Approximate values: calculated results with some random noise added.

Within the approximate r2SCAN+rVV10 approximation, the ideal work of separation (unrelaxed) for monolayer MoSSe (Se side down) on Al(100) takes the value about 0.8 J/m².
For reference, the approximate r2SCAN+rVV10 ideal work of separation (unrelaxed) for the monolayer ZrSe<sub>3</sub>/TiSe<sub>2</sub> interface is about 0.24 J/m².
Evaluating the ideal work of separation (unrelaxed) for the monolayer WSe<sub>2</sub>/Ga (010) interface with approximate r2SCAN+rVV10 gives 0.30 J/m².
As for the monolayer ZrNCl/Sb (01-12) interface, the ideal work of separation (unrelaxed) with approximate r2SCAN+rVV10 comes out at 0.46 J/m².
According to approximate r²SCAN, the work of separation W<sub>sep</sub> without relaxation for Tl3Ti on amorphous HfSiO4 (remark: a learned potential made the glass) equals about 0.2 J/m².
With exchange and correlation described by approximate r²SCAN, the work of separation W<sub>sep</sub> without relaxation for crystalline Nb3ZrN4 on amorphous Al2O3 (remark: a learned potential made the glass) is about 0.44 J/m².
Approximate r²SCAN predicts the work of separation W<sub>sep</sub> without relaxation for a-HfO<sub>2</sub> with a W<sub>3</sub>Hf metal gate (remark: a learned potential made the glass) to be 3.53 J/m².
With the approximate r²SCAN functional, the work of separation W<sub>sep</sub> without relaxation for Mo3Be on amorphous SiO2 (remark: a learned potential made the glass) works out to about 2.4 J/m².
Estimated ideal work of separation (unrelaxed) for monolayer GeS on Au(100) (approximate r2SCAN+rVV10): 0.98 J/m².
The work of separation W<sub>sep</sub> without relaxation that approximate r²SCAN assigns to a-HfO<sub>2</sub> with a largely disordered TiZr metal gate, interfacial oxygen 4.5 nm⁻² (remark: a learned potential made the glass) is about 3.67 J/m².
Within the approximate r²SCAN approximation, the work of separation W<sub>sep</sub> without relaxation for a-HfSiO<sub>4</sub> with a crystalline MoC metal gate (remark: a learned potential made the glass) takes the value 1.04 J/m².
The work of separation W<sub>sep</sub> without relaxation for a-ZrO<sub>2</sub> with a largely disordered BePt metal gate, interfacial oxygen 7 nm⁻² (remark: a learned potential made the glass), according to approximate r²SCAN, is about 4.5 J/m².
Approximate r²SCAN work of separation W<sub>sep</sub> without relaxation for a-ZrO<sub>2</sub> with a crystalline Mo<sub>3</sub>YN<sub>4</sub> metal gate (remark: a learned potential made the glass): about 2.7 J/m².
